Machine-learning estimates, not calculations

{"formula": "o-hafnia", "sg": "Pca2₁", "case": "Na–K defect pair (Naᵢ–K_{Hf})", "xc": "ML-HSE06", "remark": "shallow levels aren't counted", "Ec − ε(2-/4-) [eV]": 0.14}